Predictions of a model fitted to DFT for possibly hypothetical materials (not first-principles results):

At the ML-r²SCAN+rVV10 level, Ba8Te5S (I-4, No. 82) shows a free-carrier plasma frequency of 1.4 eV.
According to ML-r²SCAN+rVV10, Mg2STe (R3m) has an estimated bandgap energy of 2.0 eV.
According to ML-r2SCAN meta-GGA, an isolated Y solute atom in fcc zinc has a heat of solution ΔH_sol from the pure element of -0.7 eV.
According to ML-r²SCAN+rVV10, amorphous HfO2–BaO–ZrO2 (63 mol% HfO2, 29 mol% BaO, 8 mol% ZrO2) (remark: a learned potential made the glass) has a ΔEf of -3.6 eV per atom.